# ML estimates

ML-PBEsol+U gives Na6TiNi4O9 (space group Cmc21) an electronic permittivity of 4.09.
ML-HSE06 predicts that NaCu3Ti2O6 (space group C2/m) has an energy of formation of -2.05 eV/atom.